ML-r2SCAN meta-GGA predicts that Sr4CoRuV6O22 (space group P1) has a largest atomic moment of 2.44 μB.